Approximate values from a learned model for materials that may not exist.

ML-r2SCAN+U+rVV10 shifted to the HSE06 gap predicts that RbCaVCl6 (P312) has a refractive index at 589 nm (across c) of 1.69. ML-r2SCAN+U shifted to the HSE06 gap gives trigonal GaFeTeO$_6$ (P-31c, #163) a refractive index at 589 nm (across c) of 2.16. ML-r2SCAN+rVV10 shifted to the HSE06 gap gives hexagonal BaLiP (P6$_3$/mmc, #194) a refractive index at 589 nm (across c) of 3.37. ML-r2SCAN shifted to the HSE06 gap gives trigonal PaSe$_2$O$_8$Cl (P-3m1, #164) a refractive index at 589 nm (across c) of 1.88. ML-r2SCAN shifted to the HSE06 gap predicts that Ag3SbS4 (I-42m) has a refractive index at 589 nm (across c) of 3.04. ML-r2SCAN+rVV10 shifted to the HSE06 gap predicts that hexagonal MnSe (P6$_3$/mmc, #194) has a refractive index at 589 nm (across c) of 3.15. ML-r2SCAN+U shifted to the HSE06 gap gives tetragonal CrHoSbO$_6$ (P4$_2$nm, #102) a refractive index at 589 nm (across c) of 2.36. ML-r2SCAN+rVV10 shifted to the HSE06 gap predicts that tetragonal ordered Rb$_{0.5}$K$_{0.5}$MgP (P4mm, #99) has a refractive index at 589 nm (across c) of 2.68. ML-r2SCAN+rVV10 shifted to the HSE06 gap gives tetragonal Ge$_6$H$_2$Rb$_2$N$_2$O$_4$ (P4$_3$, #78) a refractive index at 589 nm (across c) of 2.21. ML-r2SCAN shifted to the HSE06 gap predicts that rhombohedral Ga$_2$AlF$_9$ (R-3c, #167) has a refractive index at 589 nm (across c) of 1.40. ML-r2SCAN shifted to the HSE06 gap predicts that BaNb10TiO19 (P63) has a refractive index at 589 nm (across c) of 3.25. ML-r2SCAN+rVV10 shifted to the HSE06 gap gives tetragonal AlInHgS$_4$ (I-4, #82) a refractive index at 589 nm (across c) of 2.53. ML-r2SCAN+U shifted to the HSE06 gap predicts that tetragonal CrGaMnO$_4$ (P4$_1$22, #91) has a refractive index at 589 nm (across c) of 2.05. ML-r2SCAN+U shifted to the HSE06 gap predicts that tetragonal PaCoNaO$_4$ (I-4, #82) has a refractive index at 589 nm (across c) of 1.97. ML-r2SCAN shifted to the HSE06 gap gives rhombohedral Sr$_3$LuB$_3$O$_9$ (R-3, #148) a refractive index at 589 nm (across c) of 1.73. ML-r2SCAN+rVV10 shifted to the HSE06 gap predicts that rhombohedral BiLa$_3$K$_4$O$_8$ (R-3m, #166) has a refractive index at 589 nm (across c) of 2.07. ML-r2SCAN+rVV10 shifted to the HSE06 gap gives rhombohedral Ag$_3$Rb$_3$As$_2$ (R-3m, #166) a refractive index at 589 nm (across c) of 3.41. ML-r2SCAN+rVV10 shifted to the HSE06 gap gives PtAs2S6 (R3) a refractive index at 589 nm (across c) of 4.35. ML-r2SCAN shifted to the HSE06 gap + spin-orbit coupling gives tetragonal MgBiO$_2$F (P4mm, #99) a refractive index at 589 nm (across c) of 2.10. ML-r2SCAN+rVV10 shifted to the HSE06 gap predicts that trigonal CdLiSBr (P3m1, #156) has a refractive index at 589 nm (across c) of 2.06. ML-r2SCAN shifted to the HSE06 gap predicts that rhombohedral AmBa$_2$TeO$_6$ (R-3, #148) has a refractive index at 589 nm (across c) of 2.51. ML-r2SCAN+U shifted to the HSE06 gap gives trigonal V$_3$CoO$_8$ (P-3m1, #164) a refractive index at 589 nm (across c) of 2.70. ML-r2SCAN shifted to the HSE06 gap predicts that tetragonal Be$_2$GeO$_4$ (I-4, #82) has a refractive index at 589 nm (across c) of 1.74. ML-r2SCAN+rVV10 shifted to the HSE06 gap gives La3AgSiSe7 (P63) a refractive index at 589 nm (across c) of 2.97. ML-r2SCAN shifted to the HSE06 gap gives rhombohedral TcBaF$_6$ (R-3m, #166) a refractive index at 589 nm (across c) of 1.61. ML-r2SCAN+U shifted to the HSE06 gap gives NiSb2O4 (P42/mbc) a refractive index at 589 nm (across c) of 2.19. ML-r2SCAN+U shifted to the HSE06 gap predicts that rhombohedral RuTiF$_6$ (R-3, #148) has a refractive index at 589 nm (across c) of 2.81. ML-r2SCAN+rVV10 shifted to the HSE06 gap predicts that tetragonal BiGdO$_2$I$_2$ (P4mm, #99) has a refractive index at 589 nm (across c) of 2.63. ML-r2SCAN+rVV10 shifted to the HSE06 gap gives HgInGaTe4 (I-4) a refractive index at 589 nm (across c) of 3.82. ML-r2SCAN shifted to the HSE06 gap predicts that tetragonal TiCsK$_2$OF$_5$ (I4mm, #107) has a refractive index at 589 nm (across c) of 1.49. ML-r2SCAN shifted to the HSE06 gap gives hexagonal Gd$_2$O$_2$Te (P6$_3$/mmc, #194) a refractive index at 589 nm (across c) of 2.71. ML-r2SCAN shifted to the HSE06 gap gives rhombohedral V$_3$Gd$_4$O$_4$Se$_5$ (R-3m, #166) a refractive index at 589 nm (across c) of 2.70.